Values estimated by a neural network for possibly hypothetical materials (not simulated directly).

ML-DFT-r2SCAN run on Ga2B (No. 204) finished: plasma frequency = 7.3 eV
ML-DFT-r2SCAN run on CrCoSi2 (P4/mmm) finished: shear modulus = 126 GPa
ML-DFT-r2SCAN run on Ta4Nb9 (No. 166) finished: plasma frequency = 6.0 eV
ML-DD-RSH-CAM run on MnPt3S (No. 11) finished: estimated band gap = 0.4 eV
ML-DD-r²SCANH with spin-orbit coupling run on Ca2Ge7O16 (No. 117) finished: estimated band gap = 6.8 eV
ML-DFT-r2SCAN run on Bi2Si2O7 (No. 2), Si_O + O_Si antisite pair, charge: 0 finished: energy to exchange two nearby atoms = 10.4 eV
ML-r²SCAN+rVV10 run on monolayer WS2 on TaC(100) finished: unrelaxed work of separation = 0.6 J/m²
ML-DFT-r2SCAN run on TlAg4AtSe4O17 (No. 173) finished: electron effective mass = 1.8 m_e